Output of a DFT surrogate for possibly hypothetical materials (not simulated directly).

Al4Sb3P in P-43m, (100) surface
functional: an ML model of the study of adsorption in HSE06+D4 (starting from r2SCAN+rVV10's structures)
adsorption energy of O by HSE06+D4: -1.06 eV

Hf2CaMgO6 in Fm-3m, cubic, (110) slab
functional: an ML model of the study of adsorption in HSE06 (starting from r2SCAN's structures)
adsorption energy of H by HSE06: 0.42 eV

CuMg3O4 in I4/mmm, (001) surface
functional: an ML model of the study of adsorption in HSE06+D4 (starting from r2SCAN's structures)
adsorption energy of CO by HSE06+D4: -0.65 eV

VHf in Imm2, orthorhombic, (001) slab
functional: an ML model of the study of adsorption in HSE06+D4 (starting from r2SCAN's structures)
adsorption energy of CO by HSE06+D4: -3.84 eV

Pt4FeMn in P4/mmm, tetragonal, (001) slab
functional: ML-RPBE
adsorption energy of HCOO by RPBE: -0.27 eV

Bi11InPt6 in Cm, monoclinic, (010) slab
functional: an ML model of the study of adsorption in HSE06+D4 (starting from r2SCAN's structures)
adsorption energy of Cl by HSE06+D4: -0.88 eV

Rb4As2S5 in Cm, (11-1) surface
functional: ML-r2SCAN
adsorption energy of H by r2SCAN: 0.60 eV

CdTl3Zr2Ba6H4 in P3m1, trigonal, (01-13) slab
functional: ML-RPBE
adsorption energy of C by RPBE: 2.52 eV

PbPd6Hf in P4/mmm, tetragonal, (112) slab
functional: ML-r2SCAN
adsorption energy of H by r2SCAN: -0.79 eV

SnPt6Rh in P4/mmm, tetragonal, (212) slab
functional: ML-RPBE
adsorption energy of O by RPBE: 1.10 eV

CaPt2 in Pmma, orthorhombic, (100) slab
functional: an ML model of the study of adsorption in HSE06+D4 (starting from r2SCAN's structures)
adsorption energy of CO by HSE06+D4: -2.55 eV

In2Hf4N3 in P-3m1, (11-20) surface
functional: ML-r2SCAN
adsorption energy of Cl by r2SCAN: -2.79 eV

Zr6N5 in C2/m, monoclinic, (001) slab
functional: an ML model of the study of adsorption in HSE06 (starting from r2SCAN's structures)
adsorption energy of H by HSE06: -1.35 eV

Mo14KSb4 in P4/mmm, tetragonal, (311) slab
functional: ML-RPBE
adsorption energy of Cl by RPBE: -1.76 eV

VFeLa2N4 in P4/mmm, tetragonal, (110) slab
functional: ML-RPBE
adsorption energy of N by RPBE: -0.11 eV

Sn2Ga2Ag in P4/mbm, tetragonal, (201) slab
functional: ML-RPBE
adsorption energy of H by RPBE: 0.39 eV

Pd4Si in Fdd2, orthorhombic, (110) slab
functional: ML-r2SCAN
adsorption energy of NH3 by r2SCAN: -0.95 eV

Mn3AgSc2 in R-3m, rhombohedral, (02-21) slab
functional: an ML model of the study of adsorption in HSE06 (starting from r2SCAN's structures)
adsorption energy of OH by HSE06: -2.13 eV

VNi3Pt4 in I4/mmm, (112) surface
functional: ML-r2SCAN
adsorption energy of S by r2SCAN: -2.34 eV

PdNi4Ta in F-43m, cubic, (210) slab
functional: ML-r2SCAN
adsorption energy of NH2 by r2SCAN: -1.16 eV

CaAcN2 in R-3m, rhombohedral, (10-14) slab
functional: ML-r2SCAN
adsorption energy of F by r2SCAN: -1.29 eV

ZrReSi in Pnma, (210) surface
functional: an ML model of the study of adsorption in HSE06+D4 (starting from r2SCAN's structures)
adsorption energy of H by HSE06+D4: -1.26 eV

FeRh4Ga5 in P4/mmm, (001) surface
functional: ML-RPBE
adsorption energy of C by RPBE: 2.73 eV

MoP (molybdenum phosphide) in Pnma, orthorhombic, (101) slab
functional: ML-r2SCAN
adsorption energy of F by r2SCAN: -1.28 eV